Values estimated by a neural network for possibly hypothetical materials (not calculations):

Formula, Symmetry, Case, Method, Remark, Result
ZnMg4S5, P21, -, ML-r²SCAN, -, E_form -1.51 eV/atom
SrZrV₂O₈, P1̄, "(1 0 0) surface plane, from the bulk band edges", ML-HSE, -, VBM depth below vacuum 8.83 eV
Mg3Mo21S24N8, I4mm, -, ML-r²SCAN+rVV10, -, estimated band gap Eg 0.00 eV
Fe5Pt4Ga, Cmmm, (151) surface, ML-RPBE, -, adsorption energy of atomic oxygen at the GGA-RPBE level -0.18 eV
"interface of AgNbO₃ with La₀.₅Bi₀.₅In₀.₅Lu₀.₅O₃, pseudomorphic on La₀.₅Bi₀.₅In₀.₅Lu₀.₅O₃(001)", -, -, an ML model of a dielectric-dependent hybrid + spin-orbit coupling, this method failed a lab check, conduction band lineup (La₀.₅Bi₀.₅In₀.₅Lu₀.₅O₃ measured from AgNbO₃) 1.77 eV
KSn₄(AsO₄)₃, R3c, -, ML-r²SCAN, -, electron effective mass 1.98 m_e
Ra₂La₄CuGeO₁₀, Cmmm, at 300 kelvin, ML-r²SCAN, -, phonon thermal conductivity of the isotopically pure crystal 1.98 W m⁻¹ K⁻¹
GaP0.375Sb0.625/Al0.5In0.5As0.75P0.25 on MgS(001), -, -, ML-HSE06 + spin-orbit coupling, this method failed a lab check, valence band lineup (GaP₀.₃₇₅Sb₀.₆₂₅ measured from Al₀.₅In₀.₅As₀.₇₅P₀.₂₅) 0.82 eV
CaCu₃Mn₃IrO₁₂, R3̄, "point defect V_O⁰, at the O-rich extreme", ML-r²SCAN, -, ΔEf 2.96 eV
Cu3RhC20, Cmmm, -, ML-r²SCAN, -, estimated band gap Eg 0.00 eV
SrMgCu₂Ge₄S₈, P1, -, ML-r²SCAN, -, static k value 16.8
P-3m1 Co2AlSi2(0001) on P42/mnm IrO2(110), -, -, ML-r²SCAN+rVV10, this method failed a lab check, work of separation (WoS) 3.13 J/m2
La₂Zn₁₅Ga₂, R3̄m, -, ML-r²SCAN, -, modulus of elasticity in shear 56 GPa
amorphous Bi₀.₇₉Ba₀.₁₃Zr₀.₀₈O₁.₄₇₅, -, -, ML-r²SCAN+rVV10, a learned potential made the glass, modulus of elasticity 39.8 GPa
Pr₂CF₂, P3̄m1, -, ML-r²SCAN, -, bulk modulus K 109 GPa
Ga₂O₃, C2/m, point defect Hᵢ, ML-HSE, further charges may be stable, ε(0/+) − Ev 4.21 eV
P63mc CuI(10-10) on I-42d CuInS2(110), -, -, ML-r²SCAN+rVV10 with HSE06 band edges, -, valence band lineup (CuI measured from CuInS₂) 0.21 eV
cubic PbTe(100) on top of orthorhombic Rb₂S₃(100), -, -, ML-r²SCAN+rVV10, this method failed a lab check, work of separation (WoS) 0.38 J/m2
C₁₀H₇F₃N₂O₂, P2₁, -, ML-r²SCAN+rVV10, -, electron effective mass 7.2 m_e
ZnIn4Se5, P-3m1, (0001) surface, ML-RPBE, -, adsorption energy of atomic oxygen at the GGA-RPBE level 2.48 eV
Ga₈CuSb₇P, P4̄, -, ML-r²SCAN+rVV10, -, bulk modulus K 59 GPa
Sr₈Ba₇ZnO₁₆, Pm, -, ML-r²SCAN0, -, E_form -2.75 eV/atom
Sr₆InGa(BO₃)₆, P1̄, -, ML-r²SCAN, -, ion-clamped dielectric constant 3.05
Ta₂Ga₂Ir, Cmme, -, ML-r²SCAN, -, E_form -0.41 eV/atom